Learned estimates of DFT results.

When P42/mnm TiO2(100) on Fm-3m SrS(100) is calculated with ML-r2SCAN+rVV10 with HSE06 band edges, the E_v(TiO2) - E_v(SrS) is -2.21 eV.
We ran ML-HSE06+SOC on the CdS/Hg0.3125Zn0.6875Se0.6875Te0.3125 interface (substrate: GaAs(110)) (remark: this method failed a lab check) and found that its E_c(Hg0.3125Zn0.6875Se0.6875Te0.3125) - E_c(CdS) is 0.18 eV.
When F6SnTi (space group P1, #1) is calculated with ML-DFT (r2SCAN), the predicted VBM–CBM gap is 3.46 eV.
When the CrZr2(10-11) surface (space group P6222, #180) is calculated with ML-DFT (r2SCAN), the vacuum work function is 3.55 eV.
We ran ML-r2SCAN+U and HSE06 on SrAm2NiO5 (space group Immm) and found that its static ε_r is 28.4.
When Ge2SnSr5 (space group I4/mcm, #140) is calculated with ML-DFT (PBEsol), the ΔH_f is -0.64 eV atom⁻¹.
We ran ML-r2SCAN+rVV10 on a-Sb0.29Ag0.26Te0.24Hf0.21 (remark: a learned potential made the glass) and found that its material density is 8.48 g/cm3.
When amorphous Nb54Si27P19 oxide is calculated with ML-r2SCAN+rVV10 (remark: a learned potential made the glass), the formation energy is -2.75 eV atom⁻¹.
When the InxGa1−xAs (x = 0.625)/In0.25Al0.75As0.75Sb0.25 interface (substrate: InP(001)) is calculated with ML-HSE06+SOC (remark: this method failed a lab check), the E_c(In0.25Al0.75As0.75Sb0.25) - E_c(In0.625Ga0.375As) is 0.98 eV.
When a largely disordered CdTc/Al2O3 gate stack, with 2 O/nm² at the interface is calculated with ML-DFT (r2SCAN) (remark: a learned potential made the glass; this method failed a lab check), the effective work function is 4.46 eV.
When NaTaO3/BaSn0.5Ge0.5O3 on NdGaO3(001) is calculated with an ML model of a dielectric-dependent hybrid+SOC (remark: this method failed a lab check), the E_v(NaTaO3) - E_v(BaSn0.5Ge0.5O3) is -0.32 eV.
When the Si0.75Ge0.15625Sn0.09375/Si1−xGex (x = 0.65625) interface (substrate: Si0.75Ge0.25(001)) is calculated with ML-HSE06+SOC (remark: this method failed a lab check), the E_c(Si0.34375Ge0.65625) - E_c(Si0.75Ge0.15625Sn0.09375) is 0.21 eV.